Machine-learning estimates, not calculations

Within ML-estimated HSE06, Cl on As's site next to Si on Ga's site in zinc-blende GaAs (space group F-43m) is found to have a complex binding energy for total charge -1 of 0.59 eV.
Within ML-predicted HSE06, the As_N-Sb_Al complex in wurtzite AlN is found to have a E_B (neutral) of 0.71 eV.
Within ML-predicted HSE06, Au on Si's site next to Sn on Si's site in silicon is found to have an energy lowering upon pairing, Au_Si(-1) + Sn_Si(0) → Au_Si–Sn_Si(-1) of 0.23 eV.
Within estimated HSE06, a nearest-neighbor pair of a nitrogen interstitial and a carbon atom occupying an oxygen site in rutile TiO2 is found to have an energy gain upon C_O(+6) + N_i(+2) → C_O–N_i(+8) of -0.26 eV.
B on Zr's site next to a vacancy of O in Hf0.5Zr0.5O2 in hafnia's polar orthorhombic form, with Hf and Zr in alternate (001) planes was studied in ML-HSE06, where its binding energy (positive if they attract) (between neutral defects) equals 3.78 eV.
Within ML-HSE06, Zr at a site normally held by Zn adjacent to an empty Zn lattice site in wurtzite ZnO is found to have a binding energy at E_F = the conduction band's bottom of 2.24 eV.
The F-on-N substitution paired with Be at an interstitial site at nearest-neighbour distance in wurtzite GaN was studied in ML-predicted HSE06, where its binding energy of the complex formed via F_N(0) + Be_i(+2) + 2 e⁻ → F_N–Be_i(0) equals 1.22 eV.
Hf substituting for Si paired with interstitial Na in β-Si3N4 was studied in ML-predicted HSE06, where its fixed-charge binding energy for Hf_Si(-2) + Na_i(-1) → Hf_Si–Na_i(-3) equals 0.31 eV.
The 1NN complex of a single F interstitial with an extra O atom between lattice sites in β-Ga2O3 was studied in ML-predicted HSE06, where its pair binding energy for a Fermi level at the host's own trapped hole's level equals 0.3 eV.
As on S's site next to Zr on Mo's site in 2H-MoS2 (space group P63/mmc) was studied in ML-HSE06, where its binding energy (positive if they attract) (As_S(-1) + Zr_Mo(-2) → As_S–Zr_Mo(-3)) equals -1.1 eV.
The 1NN complex of the Ni_i defect with the Fe_Si substitutional defect in hafnon (HfSiO4) was studied in surrogate HSE06, where its binding energy (positive if they attract) (Fermi level at the valence band's top) equals -1.22 eV.
Within ML-HSE06, a complex of an Y_Hf substitution and an extra, interstitial Co atom in monoclinic HfO2 is found to have a binding energy (positive if they attract) (Y_Hf(-1) + Co_i(+2) → Y_Hf–Co_i(+1)) of 0.66 eV.
Within ML-estimated HSE06, the F_i defect in the first coordination shell of Be at an interstitial site in bixbyite In2O3 is found to have a stabilization energy of the pair in Be_i(+2) + F_i(0) → Be_i–F_i(+2) of 0.34 eV.
Na occupying one Si site and Sc substituting for Si on neighbouring sites in 4H-SiC was studied in surrogate HSE06, where its energy lowering upon pairing, Na_Si(-2) + Sc_Si(-1) → Na_Si–Sc_Si(-3) equals -0.62 eV.
Within ML-estimated HSE06, a single Na atom replacing Si and the Ga-on-Si substitution on neighbouring sites in quartz (SiO2) (space group P3221) is found to have a binding energy (attraction positive) for Ga_Si(-1) + Na_Si(-3) → Ga_Si–Na_Si(-4) of -2.19 eV.
Within estimated HSE, N on Si's site next to vanadium (V, which isn't a vacancy) on Ge's site in zinc-blende SiGe (space group F-43m) (an ordered alloy) is found to have an association energy for p-type limit, E_F = E_v (> 0 is attractive) of 0.35 eV.
The nearest-neighbour configuration of the La-on-Y substitution and an extra H atom between lattice sites in cubic Y2O3 (space group Ia-3) was studied in surrogate HSE06, where its neutral-state association energy equals 0 eV.
Vanadium on a lattice site complexed with Si on a lattice site in diamond-cubic Ge was studied in estimated DFT-HSE06, where its binding energy (positive if they attract) (Si_Ge(0) + vanadium_Ge(-1) → Si_Ge–vanadium_Ge(-1)) equals -0.01 eV.
Na on the Ge sublattice directly beside one Sr atom in place of a host Ge atom in alpha-quartz GeO2 was studied in ML-predicted HSE06, where its binding energy, neutral complex from neutral partners equals 1.58 eV.
Interstitial vanadium adjacent to interstitial H in A-type La<sub>2</sub>O<sub>3</sub> was studied in estimated HSE06, where its complex binding energy (positive = bound) for neutral defects equals 2.94 eV.
Within estimated HSE06, C on Sc's site next to interstitial N in C-type Sc2O3 is found to have an energy gain upon C_Sc(+1) + N_i(+1) → C_Sc–N_i(+2) of 1.83 eV.
An iron atom occupying an aluminum site paired with a vacant oxygen site in α-Al2O3 was studied in ML-estimated HSE06, where its energy released by the reaction Fe_Al(-2) + v_O(0) → Fe_Al–v_O(-2) equals 1.64 eV.
The first-neighbour pair formed by the As-on-In substitution and substitutional As on the In site in ZB InP was studied in ML-HSE06, where its neutral binding energy equals 0.36 eV.
Within estimated HSE06, a N atom occupying a C site paired with a F interstitial in diamond is found to have a pair binding energy at total charge -2 of 0.45 eV.
A H_i interstitial beside substitutional As on the Mg sublattice in B1 MgO was studied in ML-predicted HSE06, where its energy lowering upon pairing, As_Mg(+3) + H_i(+1) → As_Mg–H_i(+4) equals -0.93 eV.
Within estimated HSE06, an empty Ce lattice site with W at a site normally held by Ce as its nearest neighbour in cubic CeO2 is found to have a complex binding energy for total charge +2 of 0.4 eV.
Sr in place of one Zr atom beside substitutional Li on the Zr sublattice in monoclinic ZrO2 was studied in estimated HSE06, where its binding energy (positive if they attract) (Li_Zr(-3) + Sr_Zr(-2) → Li_Zr–Sr_Zr(-5)) equals -0.73 eV.
A nearest-neighbor pair of a copper interstitial and a Mg_Si substitution in Si2N2O (space group Cmc21) was studied in surrogate HSE06, where its reaction energy gain for Mg_Si(-2) + Cu_i(-1) → Mg_Si–Cu_i(-3) equals -0.48 eV.
Within ML-estimated HSE06, substitutional Ti on the Cd site and Be at an interstitial site on neighbouring sites in zinc-blende CdTe (space group F-43m) is found to have a fixed-charge binding energy (q = +2) of 0.41 eV.
Interstitial H directly beside the Ti_Ga substitutional defect in CuAu-type InGaAs2 (an ordered alloy) was studied in ML-estimated HSE06, where its binding energy (positive if they attract) (Ti_Ga(+1) + H_i(+1) + 2 e⁻ → Ti_Ga–H_i(0)) equals 0.08 eV.
Within surrogate HSE06, Si occupying one As site paired with Y substituting for B at nearest-neighbour distance in zinc-blende BAs is found to have a binding energy (positive if they attract) (Si_As(-1) + Y_B(0) + h⁺ → Si_As–Y_B(0)) of 0.35 eV.
Substitutional Sr on the Zn site and a vacant Se site side by side in zinc-blende ZnSe was studied in ML-HSE06, where its binding energy (attraction positive) for Sr_Zn(0) + v_Se(0) → Sr_Zn–v_Se(0) equals 0.77 eV.